Surrogate-model predictions

When Pb(111) (Fm-3m) grown on InAs(100) (F-43m) is calculated with ML-r2SCAN+rVV10 (remark: this method failed a lab check: work of separation), the work of separation W_sep is 0.78 J/m².
When Pm-3m TiTc(111) on P-3m1 CaI2(0001) is calculated with ML-r2SCAN+rVV10 (remark: this method failed a lab check: work of separation), the work of separation W_sep is 0.52 J/m².
We ran ML-r2SCAN+rVV10 on Hf(0001) on VSi-ended V3Si(001) (A15 structure) (remark: this method has passed no lab check, and failed one on pairs that react) and found that its work of separation W_sep is 4.29 J/m².
We ran ML-r2SCAN+rVV10 on CaTiO3(010) (Pnma) grown on KPrO2(10-14) (R-3m) and found that its work of separation W_sep is 2.12 J/m².
When HfGe2(010) (Cmcm) grown on ThN(111) (Fm-3m) is calculated with ML-r2SCAN+rVV10, the work of separation W_sep is 3.39 J/m².
We ran ML-r2SCAN+rVV10 on F-43m LiZnN(110) on Pca21 ZrO2(100) and found that its work of separation W_sep is 1.32 J/m².
We ran ML-r2SCAN+rVV10 on La(110) (Fm-3m) grown on Au(111) (Fm-3m) and found that its work of separation W_sep is 3.36 J/m².
When Fm-3m Ir(111) on P-3m1 HfTe2(0001) is calculated with ML-r2SCAN+rVV10, the work of separation W_sep is 1.16 J/m².
When TaMoN(001) (P4/nmm) grown on HfSe3(001) (P2_1/m) is calculated with ML-r2SCAN+rVV10 (remark: this method failed a lab check: work of separation), the work of separation W_sep is 1.13 J/m².
When Pt(001) in contact with Y2SiO5(001) is calculated with ML-r2SCAN+rVV10 (remark: this method failed a lab check: a work of adhesion's change between two substrates), the work of separation W_sep is 1.16 J/m².
We ran ML-r2SCAN+rVV10 on Cmmm Nb5B6(010) on F-43m ScAuSn(110) (remark: this method failed a lab check: work of separation) and found that its work of separation W_sep is 3.34 J/m².
When PtSi(101) (Pnma) grown on Pd(100) (Fm-3m) is calculated with ML-r2SCAN+rVV10, the work of separation W_sep is 3.66 J/m².
When Zr2Ni(211) (I4/mcm) grown on CoAl(110) (Pm-3m) is calculated with ML-r2SCAN+rVV10, the work of separation W_sep is 3.89 J/m².
When Cr5B3(001) (I4/mcm) grown on LuPd(100) (Pm-3m) is calculated with ML-r2SCAN+rVV10, the work of separation W_sep is 4.05 J/m².
When TaB(010) (Cmcm) grown on Co2FeAl(110) (Fm-3m) is calculated with ML-r2SCAN+rVV10, the work of separation W_sep is 4.87 J/m².
We ran ML-r2SCAN+rVV10 on AlAs(111)A (F-43m) grown on BaS3(101) (P-42_1m) and found that its work of separation W_sep is 0.71 J/m².
We ran ML-r2SCAN+rVV10 on La(100) (Fm-3m) grown on HoS(100) (Fm-3m) and found that its work of separation W_sep is 1.56 J/m².
When Pnma Ir2Si(010) on I-42d ZnSnSb2(110) is calculated with ML-r2SCAN+rVV10 (remark: this method failed a lab check: work of separation), the work of separation W_sep is 2.01 J/m².
When YSi2(103) (I4_1/amd) grown on TlI(001) (Cmcm) is calculated with ML-r2SCAN+rVV10 (remark: this method failed a lab check: work of separation), the work of separation W_sep is 0.42 J/m².
When Ti5Al2C3(0001) (R-3m) grown on CaMg2Bi2(0001) (P-3m1) is calculated with ML-r2SCAN+rVV10 (remark: this method failed a lab check: work of separation), the work of separation W_sep is 2.23 J/m².
We ran ML-r2SCAN+rVV10 on Mo5Si3(100) (I4/mcm) grown on In2Si2O7(010) (C2/m) (remark: this method failed a lab check: work of separation) and found that its work of separation W_sep is 2.78 J/m².
When LaNi2(100) (Fd-3m) grown on ScPd3(100) (Pm-3m) is calculated with ML-r2SCAN+rVV10, the work of separation W_sep is 3.11 J/m².
We ran ML-r2SCAN+rVV10 on ZrN(100) (Fm-3m) grown on V3Sb(100) (Pm-3n) and found that its work of separation W_sep is 2.94 J/m².
When ScRh3(110) (Pm-3m) grown on BaTiO3(100) (Amm2) is calculated with ML-r2SCAN+rVV10 (remark: this method failed a lab check: work of separation), the work of separation W_sep is 2.26 J/m².